Values estimated by a neural network for known or invented materials (not simulated directly)

ML-r2SCAN+rVV10 run on Fe(110)/Ta2O5(111) interface (remark: this method failed a lab check) finished: reversible work per unit area to separate the interface into two free surfaces = 1.63 J/m^2
ML-r2SCAN+rVV10 run on Pt(001)/WC-terminated W2C(110) interface (remark: this method failed a lab check) finished: reversible work per unit area to separate the interface into two free surfaces = 4.87 J/m^2